# Output of a DFT surrogate for real and hypothetical materials

Calculations on a (111)-oriented surface of ScSr$_{26}$O$_{27}$ (space group Fm$\bar{3}$m) with ML-r²SCAN yield a work function of 2.90 eV.
With ML-r²SCAN, we obtain for the interface between Zr$_{2}$Rh and GaAs (100) an interface energy of -0.37 J/m².
With ML-r²SCAN, we obtain for Lu$_{2}$BaO$_{4}$ (space group Pnma) (for T = 300 K) an isotopically pure lattice thermal conductivity of 6.7 W/(m K).
Calculations on the In$_{0.25}$Ga$_{0.75}$As$_{0.0625}$P$_{0.9375}$/AlGaAs (Al fraction 0.0625) interface, coherently strained to (001)-oriented GaAs with ML-HSE06 + spin-orbit coupling (remark: this method failed a lab check) yield an electron barrier from the first layer into the second of -0.22 eV.
With ML-r²SCAN, we obtain for the (110) surface of Al2S3 (space group I41/amd) a surface energy of 0.40 J/m².
With ML-r²SCAN, we obtain for ScSBr (space group Pmmn) a bulk modulus of 22.1 GPa.
Calculations on interstitial Sc in SrSc2O4 (space group Cmcm) (in the growth that favours it most) with ML-r²SCAN with HSE06 band edges (remark: further charges may be stable) yield a formation energy with Fermi level in mid gap of -1.04 eV.
Calculations on HfAl$_{2}$S$_{5}$ (space group Amm2) with ML-HSE yield an estimated band gap of 1.94 eV.
Calculations on amorphous Ti$_{33}$Zr$_{27}$W$_{18}$B$_{22}$ alloy with ML-r²SCAN (remark: a learned potential made the glass) yield a density of 7.79 g/cm³.
With ML-r²SCAN, we obtain for the (01-15) surface of FrYbO2 (space group R-3m) (from the bulk band edges) an ionization potential of 2.85 eV.
Calculations on TaY$_{3}$O$_{7}$ (space group P2$_{1}$) with ML-HSE yield a static dielectric constant of 23.2.
With ML-r²SCAN, we obtain for a crystalline TaZrC$_{2}$ electrode on amorphous ZrO$_{2}$ (remark: a learned potential made the glass) a unrelaxed work of separation of 2.06 J/m².